Q: What does ML-r2SCAN give for Ti2HfO in P63/mmc?
A: The R(550 nm) is 54.3 %.

Q: What does ML-r2SCAN give for AlPdRh2 in P4/mmm?
A: The R(550 nm) is 63.2 %.

Task: estimate the ML-r2SCAN result for Ru4Ga6YSr4 in R-3m.
Answer: R(550 nm) 50.3 %

Q: What does ML-r2SCAN give for ZnAgCa in P-6m2?
A: The R(550 nm) is 72.8 %.

Task: estimate the ML-r2SCAN result for ScRu2PdIn in P4/mmm.
Answer: R(550 nm) 54.8 %

Task: estimate the ML-r2SCAN result for Al8IrPd2 in C2/m.
Answer: R(550 nm) 53.8 %

Task: estimate the ML-r2SCAN result for Co6CN2 in P-31m.
Answer: R(550 nm) 54.8 %

Q: What does ML-r2SCAN give for PdInIr6 in P6/mmm?
A: The R(550 nm) is 70.5 %.

Q: What does ML-r2SCAN give for Pd5SnCaP2 in P4/mmm?
A: The R(550 nm) is 54.8 %.

Q: What does ML-r2SCAN give for Al5Rh6Sc in Cmmm?
A: The R(550 nm) is 44.7 %.

Q: What does ML-r2SCAN give for RhZn23V4Lu6 in Fm-3m?
A: The R(550 nm) is 56.6 %.

Q: What does ML-r2SCAN give for Zn3Ba2La2 in C2/m?
A: The R(550 nm) is 61.5 %.

Q: What does ML-r2SCAN give for Ru3MnAs8 in P2/m?
A: The R(550 nm) is 45.8 %.

Task: estimate the ML-r2SCAN result for TlPt5Mg4 in P4/mmm.
Answer: R(550 nm) 61.5 %

Q: What does ML-r2SCAN give for VTe in I41md?
A: The R(550 nm) is 37.3 %.

Task: estimate the ML-r2SCAN result for IrCo4Ti in F-43m.
Answer: R(550 nm) 55.6 %

Q: What does ML-r2SCAN give for Al2Ag3Sc in P6/mmm?
A: The R(550 nm) is 48.8 %.

Task: estimate the ML-r2SCAN result for AlZnCuRh in F-43m.
Answer: R(550 nm) 49.2 %

Task: estimate the ML-r2SCAN result for Te3TiPd12 in P4/mmm.
Answer: R(550 nm) 58.8 %

Task: estimate the ML-r2SCAN+rVV10 result for NiTaSe5 in Cmcm.
Answer: R(550 nm) 45.8 %

Q: What does ML-r2SCAN give for Sc2SiSn in Cmcm?
A: The R(550 nm) is 47.4 %.

Q: What does ML-r2SCAN give for SnAg3Al4 in R-3m?
A: The R(550 nm) is 75.2 %.

Task: estimate the ML-r2SCAN result for Cu2Pd3Ca in Cmmm.
Answer: R(550 nm) 58.3 %

Q: What does ML-r2SCAN give for Ba2In6GaCu5Si2 in P-4m2?
A: The R(550 nm) is 58.7 %.